These calculated values have been blurred a little, so none is exact.

With exchange and correlation described by approximate HSE06 hybrid DFT, the transition level above valence band (-1/-3) for the nitrogen–vacancy complex (N_O–V_O) in zircon-type ZrSiO4 is 6.16 eV.
Our approximate PBE0 estimate of the transition level above valence band (-1/-2) for the nitrogen–fluorine complex (N_O–F_i) in alpha-quartz SiO2 (remark: N_O–F_i can rearrange into a lower defect) is 5.50 eV.
Question: For O on N's site next to a vacancy of N in wurtzite AlN (P63mc), what is the transition level above valence band (+1/0) in approximate HSE06 hybrid DFT? Answer: 4.0 eV.
Within the approximate HSE06 hybrid DFT approximation, the transition level above valence band (-2/-4) for the lanthanum–tungsten complex (La_Hf–W_Hf) in m-HfO2 (remark: some electrons of La_Hf–W_Hf(-4) may be the host's own) takes the value about 5.15 eV.
Note on a zinc divacancy (V_Zn–V_Zn) in ZnO (remark: v_Zn–v_Zn(-4) may not be converged): transition level above valence band (-3/-4) with approximate PBE0 is 2.7 eV.
System: the germanium–nitrogen complex (Ge_Y–N_O) in bixbyite Y2O3 (remark: some electrons of Ge_Y–N_O(-3) may be the host's own); functional: approximate PBE0; transition level above valence band (-2/-3): 5.87 eV.
Property: transition level above valence band (+1/0); system: the boron–indium complex (B_Ga–In_Ga) in GaN; approximate HSE06 hybrid DFT value: 0.27 eV.
The approximate HSE06 hybrid DFT value of the transition level above valence band (+2/0) for the chlorine–nitrogen complex (Cl_C–N_i) in 4H-SiC (remark: Cl_C–N_i(+2) is lower with its parts further apart) is 1.2 eV.
Approximate r2SCAN meta-GGA predicts the transition level above valence band (+1/-1) for interstitial hydrogen (H_i) in ZrSiO4 (I41/amd) to be 3.45 eV.
With exchange and correlation described by approximate r2SCAN meta-GGA, the transition level above valence band (+1/0) for the titanium–vacancy complex (Ti_Mg–V_O) in MgO is 4.18 eV.
Q: What is the approximate r2SCAN meta-GGA transition level above valence band (+1/0) for the lanthanum–hydrogen complex (La_Hf–H_i) in HfO2 (Pca21)? A: about 0.03 eV.
Estimated transition level above valence band (+2/+1) for the hafnium–zinc complex (Hf_Al–Zn_Al) in α-Al2O3 (R-3c) (approximate PBE0): 0.8 eV.
Next is the gallium–tin complex (Ga_As–Sn_Ga) in GaAs (remark: Ga_As–Sn_Ga(+1) can rearrange into a lower defect; Ga_As–Sn_Ga(0) can rearrange into a lower defect), where approximate HSE06 hybrid DFT puts the transition level above valence band (+1/0) at 0.17 eV.
Density functional theory with approximate PBE0 puts the transition level above valence band (0/-2) for the fluorine–nitrogen complex (F_O–N_O) in cubic Y2O3 (Ia-3) at about 6.03 eV.
With exchange and correlation described by approximate PBE0, the transition level above valence band (+6/+4) for the magnesium–sulfur complex (Mg_Hf–S_O) in monoclinic HfO2 (remark: Mg_Hf–S_O(+6) may not be converged; Mg_Hf–S_O(+4) may not be converged) is 0.9 eV.
The approximate HSE06 hybrid DFT transition level above valence band (+2/+1) for the scandium–vacancy complex (Sc_Hf–V_O) in polar orthorhombic HfO2 (Pca21) is about 0.67 eV.
The transition level above valence band (+2/+1) that approximate HSE06 hybrid DFT assigns to the yttrium–vacancy complex (Y_Hf–V_O) in ferroelectric orthorhombic HfO2 is 0.6 eV.
